# ML estimates for known or invented materials (not calculations)

amorphous Si$_{0.73}$Al$_{0.27}$O$_{1.5}$N$_{0.24}$ / ML-r²SCAN (remark: a learned potential made the glass) / predicted gap with tail states 4.1 eV
rhombohedral As$_{10}$Ga$_{13}$Rb$_3$ [R3m] / ML-r2SCAN+rVV10 / bulk modulus 57 GPa
hexagonal CuFeO$_5$Rh$_2$ [P$\bar{6}$m2], temp. 300 K / ML-r2SCAN+U / isotopically pure lattice thermal conductivity 33 W/(m K)
amorphous (TiO$_2$)$_{0.5}$(Al$_2$O$_3$)$_{0.25}$(HfO$_2$)$_{0.25}$ / ML-r²SCAN (remark: a learned potential made the glass) / static dielectric constant 18
tetragonal B$_2$Hf$_2$Rh$_3$Ru$_3$ [P4$_2$] / ML-r²SCAN (remark: without LO-TO splitting) / highest zone-center phonon 589 cm-1
cubic Cs$_2$F$_6$Pd [Fm$\bar{3}$m] / ML-HSE06 / electronic permittivity 2.2
β-Ga$_2$O$_3$/β-(Al$_x$Sc$_{1-x}$)$_2$O$_3$ (x = 0.375) heterojunction grown on β-Al$_{0.25}$In$_{0.25}$Ga$_{1.5}$O$_3$(001) / an ML model of a dielectric-dependent hybrid with spin–orbit coupling (remark: this method failed a lab check) / hole barrier from the first layer into the second 0.1 eV
β-AlIn$_x$Ga$_{1-x}$O$_3$ (x = 0.25)/β-(Al$_x$Ga$_{1-x}$)$_2$O$_3$ (x = 0.75) heterojunction grown on β-Ga$_2$O$_3$($\bar{2}$01) / an ML model of a dielectric-dependent hybrid with spin–orbit coupling (remark: this method failed a lab check) / hole barrier from the first layer into the second 0.3 eV
RbCu3Se2 [P-3m1], (0001) surface, from the bulk band edges / ML-HSE06 / ionization potential 3.5 eV
orthorhombic Cl$_3$FNiTl$_2$ [Immm] / ML-r2SCAN+U / formation energy -1.3 eV/atom
orthorhombic CoGe$_2$K$_2$Se$_5$ [Fddd] / ML-r2SCAN+rVV10 / hole mass 4 m_e
hexagonal NbSn$_2$Ti [P6/mmm] / ML-r²SCAN / bulk modulus 114 GPa